Surrogate-model predictions

| Crystal | Space group | Case | Theory | Result |
|---|---|---|---|---|
| HfO2 | #29 | Li–Re defect pair (Li_{Hf}–Re_{Hf}) | surrogate HSE06 hybrid DFT | binding energy of the complex (Li_{Hf} (q = -3) + Re_{Hf} (q = +3) ⇌ (Li_{Hf}-Re_{Hf}) (q = 0), energy released on pairing) 2.13 eV |
| wurtzite AlN | P63mc | Sc on Al's site next to Sn on Al's site | ML-HSE06 hybrid DFT | binding energy of the complex (EF at the VBM, energy released on pairing) -0.02 eV |
| wurtzite GaN | P63mc | F on N's site next to a vacancy of N | ML-HSE06 hybrid DFT | binding energy of the complex (neutral pair from neutral constituents, energy released on pairing) 0.84 eV |